| Formula | Space group | Functional | Static index of refraction (electronic only) |
|---|---|---|---|
| Ba2GeS4 | Pccn | ML-r2SCAN+rVV10 shifted to the HSE06 gap | 2.21 |
| Cl4H14Br2S2 | Pm | ML-r2SCAN+rVV10 shifted to the HSE06 gap | 1.64 |
| KCe(SO4)2 | P-1 | ML-r2SCAN+U shifted to the HSE06 gap | 1.61 |
| Sn14H15NO5 | P1 | ML-r2SCAN+rVV10 shifted to the HSE06 gap | 2.47 |
| Rb2Sc2PaS6 | C2/m | ML-r2SCAN+rVV10 shifted to the HSE06 gap | 2.23 |
| GdHf2Al3O10 | P21 | ML-r2SCAN shifted to the HSE06 gap | 1.90 |
| C3H5Cl2KO4S | P21/c | ML-r2SCAN+rVV10 shifted to the HSE06 gap | 1.61 |
| Sr(O2)F3 | P-1 | ML-r2SCAN+rVV10 shifted to the HSE06 gap | 1.71 |
| C15H17AgN2O2Cs | P-1 | ML-r2SCAN+rVV10 shifted to the HSE06 gap | 1.76 |
| SrCuGe2O6 | C2/c | ML-r2SCAN+U shifted to the HSE06 gap | 1.79 |
| ZrAt2Cl6 | C2/c | ML-r2SCAN+rVV10 shifted to the HSE06 gap | 2.11 |
| SrAg2HfSe4 | Cmcm | ML-r2SCAN shifted to the HSE06 gap | 2.60 |
| Rb3ScRuI2Br6 | P-1 | ML-r2SCAN+rVV10 shifted to the HSE06 gap | 1.94 |
| P2H3I3 | P21/m | ML-r2SCAN+rVV10 shifted to the HSE06 gap | 2.39 |
| Na6Sr3U2AgO12 | P21 | ML-r2SCAN+U shifted to the HSE06 gap | 1.87 |
| potassium tantalate | R3c | ML-r2SCAN shifted to the HSE06 gap | 2.10 |
| BaGa2Ge2O8 | P21/c | ML-r2SCAN shifted to the HSE06 gap | 1.66 |
| KTlMgF6 | P42nm | ML-r2SCAN shifted to the HSE06 gap | 1.466 |
| As(SO3)F | Cm | ML-r2SCAN shifted to the HSE06 gap | 1.72 |
| Al7BiRh8O24 | Pmn21 | ML-r2SCAN shifted to the HSE06 gap | 2.38 |
| MgHfRh2Bi2 | I-42d | ML-r2SCAN shifted to the HSE06 gap | 4.81 |
| CaBr2Te4 | Pnma | ML-r2SCAN+rVV10 shifted to the HSE06 gap | 3.13 |
| Sr2CaH6 | C2/m | ML-r2SCAN shifted to the HSE06 gap | 1.93 |
| CuMg(AsO4)F | C2/c | ML-r2SCAN shifted to the HSE06 gap | 1.69 |
| Ag2Ta4O11 | Imma | ML-r2SCAN shifted to the HSE06 gap | 2.20 |
| MgCaCl4 | C2/m | ML-r2SCAN+rVV10 shifted to the HSE06 gap | 1.68 |
| KEu(TiO3)2 | C2/c | ML-r2SCAN shifted to the HSE06 gap | 1.82 |
| Rb2CeP2S7 | C2 | ML-r2SCAN+rVV10 shifted to the HSE06 gap | 1.96 |
| Pb2Pa2O7 | Fd-3m | ML-r2SCAN shifted to the HSE06 gap | 2.30 |
| KCuCaF6 | P-31c | ML-r2SCAN+U shifted to the HSE06 gap | 1.481 |
| K2RbGaSb2 | P21/c | ML-r2SCAN+rVV10 shifted to the HSE06 gap | 2.72 |
| Cs2CrIF6 | I4/mmm | ML-r2SCAN+U shifted to the HSE06 gap | 1.61 |